indium phosphide (111)B contacted by cubic tantalum nitride (100) | ML-r²SCAN+rVV10 with HSE06 band edges (remark: this method failed a lab check) | Schottky barrier to the conduction band: 0.29 eV
ordered GaSb$_{0.25}$P$_{0.75}$ (P-43m, No. 215), Ga diffusion via vacancies, ion charge: 3, path: the easiest | ML-r²SCAN+rVV10 on a learned potential's paths | migration energy: 1.62 eV
Lu$_8$O$_{11}$ (P-1, No. 2), evaluated at temperature T = 300 K | ML-r2SCAN meta-GGA | lattice thermal conductivity without isotope scattering: 6.8 W m⁻¹ K⁻¹
amorphous SiO2/HfO2 with an oxide layer of 50% Pm and 50% Th | ML-r2SCAN meta-GGA (remark: a learned potential made the glass; this method failed a lab check; the HfO2 is largely crystalline) | ΔV$_{th}$: -0.453 V